amorphous In₀.₅₅Zn₀.₃₅Hf₀.₁O₁.₃₇₅
functional: ML-DFT-r2SCAN
remark: a learned potential made the glass
total dielectric constant (electronic + ionic): 16.0

amorphous P₀.₄₉Ta₀.₃₁B₀.₂O₂.₃
functional: ML-r²SCAN+rVV10
remark: a learned potential made the glass
energy of formation ΔEf: -2.57 eV per atom

In₀.₄₃₇₅Al₀.₅₆₂₅As₀.₅₆₂₅P₀.₄₃₇₅/In₀.₁₂₅Al₀.₅Ga₀.₃₇₅As heterojunction, pseudomorphic on GaP(001)
functional: ML-HSE06 + SOC
remark: this method failed a lab check
valence band lineup (In₀.₄₃₇₅Al₀.₅₆₂₅As₀.₅₆₂₅P₀.₄₃₇₅ measured from In₀.₁₂₅Al₀.₅Ga₀.₃₇₅As): -0.21 eV

InₓGa₁₋ₓAs (x = 0.5625)/In₀.₃₇₅Al₀.₆₂₅As₀.₄₃₇₅Sb₀.₅₆₂₅ heterojunction, pseudomorphic on InAs(001)
functional: ML-HSE06 + SOC
remark: this method failed a lab check
conduction band lineup (In₀.₃₇₅Al₀.₆₂₅As₀.₄₃₇₅Sb₀.₅₆₂₅ measured from In₀.₅₆₂₅Ga₀.₄₃₇₅As): 1.01 eV

ThScAu₂GeSn (P4̄m2, #115)
functional: ML-r²SCAN, quasi-harmonic to first order
r²SCAN orientation-averaged coefficient of linear thermal expansion at 300 K: 9.8 ppm/°C

CuZr2N3 (P63/mcm), (11-22) surface
functional: ML-r²SCAN+rVV10
specific surface energy: 1.87 J/m^2

Rb8Hg8Te7S (P1)
functional: ML-DFT-HSE06
estimated VBM–CBM gap: 1.71 eV

IrTe₂/ML WSSe (S side down) contact
functional: ML-r²SCAN+rVV10
unrelaxed interfacial cleavage energy: 0.31 J/m^2

amorphous Mg₀.₅₄Ta₀.₂₃Ge₀.₁₆Al₀.₀₇O₁.₅₄
functional: ML-DFT-r2SCAN
remark: a learned potential made the glass
total dielectric constant (electronic + ionic): 12.2

MgS₂ (Pa3̄, #205), neutral missing Mg atom (v_Mg), Mg-rich
functional: ML-DFT-r2SCAN
ΔEf: 5.68 eV

HfGe6O8 (R-3)
functional: ML-DFT-r2SCAN
E_form: -1.69 eV per atom

Ta₆Nb₄AgGe₉ (R3̄m, #166)
functional: ML-DFT-r2SCAN
estimated VBM–CBM gap: 0.00 eV

(110)-oriented Gd₂Th₂O₇ surface (Fd3̄m, #227)
functional: ML-DFT-r2SCAN
ionization potential (IP): 4.86 eV

NiPt₄Ga (P4₂/mnm, #136)
functional: ML-DFT-r2SCAN
compression modulus: 235 GPa

VFe3Si5Sn (P212121), (001) surface
functional: ML-DFT-r2SCAN
electron work function: 4.49 eV

Ce₆VSi₂S₁₄ (P1, #1)
functional: ML-DFT-r2SCAN
average electron effective mass: 19.4 m_e

ZrMnFe (Imma, #74)
functional: ML-DFT-r2SCAN
intrinsic resistivity at 300 K: 31.0 μΩ·cm

Li5MgZnGa8Ir5 (P-3m1)
functional: ML-DFT-r2SCAN
E_form: -0.46 eV per atom

Cu(111)/LiCl(001) stack
functional: ML-r²SCAN+rVV10 with HSE06 band edges
n-SBH: 4.09 eV

La3Mn4Pd3Se7 (Aea2)
functional: ML-rev-vdW-DF2
E_form: -0.97 eV per atom

Be₂HfF₈ (P4/nnc, #126)
functional: ML-r²SCAN+U
compression modulus: 68 GPa

Y₇InSiO (P1̄, #2)
functional: ML-DFT-r2SCAN
bare plasma frequency ωpl: 1.38 eV

antifluorite Ir₂P(100)/tetragonal Na₂HgO₂(001) interface
functional: ML-r²SCAN+rVV10
remark: this method failed a lab check
work of separation W_sep: 1.49 J/m^2

PtTe/ML PtTe₂ contact
functional: ML-r²SCAN+rVV10 with HSE06 band edges
remark: this method failed a lab check
n-SBH: 0.79 eV

YTi₂ (Fd3̄m, #227)
functional: ML-DFT-r2SCAN
shear modulus of elasticity: 25.1 GPa

amorphous Si96Al4 oxynitride with 28% N
functional: ML-DFT-r2SCAN
remark: a learned potential made the glass
total dielectric constant (electronic + ionic): 5.12

amorphous Si₀.₆₁Ta₀.₃₉OxNy (N/(N+O) = 0.79)
functional: ML-r²SCAN+rVV10
remark: a learned potential made the glass
energy of formation ΔEf: -1.49 eV per atom

CuRhSe₂ (P2₁/m, #11)
functional: ML-DFT-r2SCAN
shear modulus of elasticity: 24.6 GPa

In₃V₄O₈ (P6̄m2, #187)
functional: ML-r²SCAN+rVV10
E_form: -2.15 eV per atom

Mg₂CoNi₃Sb₄ (Pm, #6)
functional: ML-DFT-r2SCAN
estimated VBM–CBM gap: 0.00 eV

C₁₇H₁₃ClBi₄O (P1̄, #2)
functional: ML-r²SCAN+rVV10
average electron effective mass: 1.94 m_e

TiC (R3m)
functional: ML-DFT-r2SCAN
compression modulus: 250 GPa